Machine-learning estimates for real and hypothetical materials (not first-principles results).

Crystal  Space group  Theory  Conduction spin splitting [meV]
Dy1 O4 Pa1  P4/mmm, #123  ML-r2SCAN + SOC  0.0
C22H20P6O10Ca  P-1  ML-r2SCAN + SOC  0.0
SrYAlSe4  P42/mnm  ML-r2SCAN + SOC  0.0
Cu1 O5 Si2  C2/m, #12  ML-r2SCAN + SOC  0.0
Ca1 Cl4 K2  Pbam, #55  ML-r2SCAN + SOC  0.0
H7 I1 P10  P$\bar{6}$2m, #189  ML-r2SCAN + SOC  0.0
F6 Ga2 Mn1  Pnma, #62  ML-r2SCAN + SOC  0.0
Ba1 Ca3 O8  P2/c, #13  ML-r2SCAN + SOC  0.0
Ba2 Te5 Zn1 Zr1  Cmc2$_1$, #36  ML-r2SCAN + SOC  0.3
Al1 As1 Cd2 Cl4  I4$_1$/a, #88  ML-r2SCAN + SOC  0.0
O4 Pb1 Sn2  P4$_2$/mbc, #135  ML-r2SCAN + SOC  0.0
TlH$_{28}$C$_{22}$Br$_3$N$_9$  P1, #1  ML-r2SCAN + SOC  0.1
Ag1 S1 Tl1  P4/nmm, #129  ML-r2SCAN + SOC  0.0
Ca2ScYTe5  P-3m1  ML-r2SCAN + SOC  0.0
Au1 Ga2 S4 Tl1  I$\bar{4}$, #82  ML-r2SCAN + SOC  97.0
Al1 Be2 Ga1 S5 Tl1  P$\bar{1}$, #2  ML-r2SCAN + SOC  0.0
F1 Mg1 O4 Si1 Y1  C2/c, #15  ML-r2SCAN + SOC  0.0
Ag1 Bi1 Fr2 I6  Fm$\bar{3}$m, #225  ML-r2SCAN + SOC  0.0
Cl2 Cs2 O6 P2 Sr1  Cm, #8  ML-r2SCAN + SOC  0.0
Br7 Nb3 Se1  P3m1, #156  ML-r2SCAN + SOC  1.3
Br2 Ce1 Gd1 O2  P4mm, #99  ML-r2SCAN + SOC  3.2
Tl2AsOF5  P1  ML-r2SCAN + SOC  18.2
Sr2Ca7PbCl20  P-1  ML-r2SCAN + SOC  0.0
H24 N32 O6 Se3  P$\bar{1}$, #2  ML-r2SCAN + SOC  0.0
Br3 H36 N3 O24 Zr1  P2$_1$, #4  ML-r2SCAN + SOC  0.1
Ag1 Cl4 Na3  Pmn2$_1$, #31  ML-r2SCAN + SOC  0.0
Ca3Lu4O9  R32  ML-r2SCAN + SOC  0.1
Cs5 F6 Rb1  C2/m, #12  ML-r2SCAN + SOC  0.0
Li1 O4 Rb2 Re1  I$\bar{4}$, #82  ML-r2SCAN + SOC  34.6
Bi1 In1 Li2 S4  I$\bar{4}$, #82  ML-r2SCAN + SOC  121.5
O3 Si1 Zn1  R3c, #161  ML-r2SCAN + SOC  0.0
Hg1 In16 O32 Zn7  P$\bar{4}$3m, #215  ML-r2SCAN + SOC  0.0